ML estimates for real and hypothetical materials (not first-principles results).

ScRh on InAlP2(001)
functional: ML-r2SCAN with HSE06 band edges
remark: this method failed a lab check
n-type SBH: 0.9 eV

amorphous Sb30Zn26Si25Al19 oxide
functional: ML-r2SCAN with HSE06's shift
remark: a learned potential made the glass; this method failed a lab check
estimated Tauc gap: 3.6 eV

LiCuAl2 (Fm-3m)
functional: ML-PBEsol
room-temperature resistivity: 10 μΩ cm

orthorhombic Hg2SiO4 (Fddd), silicon self-interstitial
functional: ML-HSE06
remark: further charges may be stable
(+/0) thermodynamic transition level above the valence band edge: 2.5 eV

cubic Cr2Mo2OF6 (Fd-3m)
functional: ML-r2SCAN+U
conduction-band effective mass: 2.4 m0

cubic LaPdPt3Se5 (P213), (210) facet
functional: ML-r2SCAN
work function φ: 4.8 eV

VPd3 on 6H-SiC(0001)
functional: ML-r2SCAN
interfacial energy γ: 0.9 J/m2

cubic Ti3AuAs (Pm-3m), (111) facet
functional: ML-PBEsol
work function φ: 4.4 eV

67.5TiO2·18.5Na2O·13.9Y2O3 glass
functional: ML-r2SCAN
remark: a learned potential made the glass
static dielectric constant: 19

Ga0.0625In0.9375Sb/Al0.8125In0.1875Sb heterostructure on GaSb(001)
functional: ML-HSE06+SOC
remark: this method failed a lab check
Ev(In0.9375Ga0.0625Sb) - Ev(In0.1875Al0.8125Sb): 0.6 eV

orthorhombic BaInGaO4 (Pccn), (110) facet
functional: ML-r2SCAN
valence band maximum below the vacuum level: 5.3 eV

CaLa2SiAs3Te (P3)
functional: ML-HSE06
estimated band gap: 0.9 eV

cubic Cs2LiScCl6 (Fm-3m)
functional: ML-r2SCAN
electronic part of the relative permittivity at the r²SCAN level: 3.0

P30Te46Se24 glass
functional: ML-r2SCAN with HSE06's shift
remark: a learned potential made the glass; this method failed a lab check
estimated Tauc gap: 0.8 eV

ScNi (Pm-3m), neutral Sc vacancy, Sc-rich
functional: ML-PBEsol
energy of formation: 2.6 eV

orthorhombic CuCdGaSe3 (P222)
functional: ML-r2SCAN+rVV10
remark: without LO-TO splitting
highest-frequency Γ mode without LO–TO splitting: 257 cm^-1

NbS3 (P-1), F on S's site
functional: ML-r2SCAN+rVV10 with HSE06 band edges
remark: further charges may be stable
(+/0) thermodynamic transition level above the valence band edge: 0.4 eV

cubic Cr6Ga2O (Fm-3m), (111) facet
functional: ML-r2SCAN+rVV10
surface energy: 1.8 J/m2

cubic Y12Ni6Ga (Im-3), (301) facet
functional: ML-PBEsol
work function φ: 3.3 eV

R-3m Bi3Se4(0001) on C2/c Ta2O5(110)
functional: ML-r2SCAN+rVV10
remark: this method failed a lab check
ideal work of separation (W_sep): 0.4 J/m2

orthorhombic Ca2InAlO5 (Cmc21)
functional: ML-r2SCAN
shear modulus G: 62 GPa

3C-Ag, isolated S impurity
functional: ML-r2SCAN
dissolution energy from the elemental solute: 0.4 eV

trigonal Pd7Cu4Sn (P-3m1)
functional: ML-r2SCAN
estimated band gap: 0.0 eV

triclinic AgTe2F9 (P-1)
functional: ML-HSE06
high-frequency dielectric constant: 2.6

tetragonal Sr3Cu2O7 (I4/mmm), (001) facet
functional: an ML model of the study of adsorption in HSE06 (starting from r2SCAN's structures)
adsorption energy E_ads of O at the HSE06 level: 2.9 eV

triclinic CaGe2O5(10-1) contacted by hexagonal tantalum disilicide (10-10), lattice match 3
functional: ML-r2SCAN+rVV10 with HSE06 band edges
remark: this method failed a lab check
n-type SBH: 1.0 eV

monoclinic Na2MgCO4 (Pc)
functional: ML-HSE06
estimated band gap: 5.8 eV

alumina with a crystalline W3TiN4 metal gate, with 2 O/nm² at the interface
functional: ML-r2SCAN
remark: a learned potential made the glass
ideal work of separation with unrelaxed surfaces: 2.8 J/m2

orthorhombic Ca8As2S5 (Cmc21)
functional: ML-GW (G0W0@r2SCAN)
estimated band gap: 2.3 eV

orthorhombic K3LiLa2NiGeSe9 (P212121)
functional: ML-r2SCAN+rVV10
estimated band gap: 0.7 eV

monoclinic Na3AlO3 (C2/m), sodium antisite on the aluminum site, in the growth regime where the defect forms most readily
functional: ML-r2SCAN with HSE06 band edges
remark: further charges may be stable
formation energy with the Fermi level at midgap: 1.6 eV

orthorhombic Rb2Au3US6 (Fmmm)
functional: ML-r2SCAN+rVV10
mh*: 1.8 m0